Estimates, from a fitted model

As for RbKCr2O7, its ML-estimated energy gap is 1.96 eV.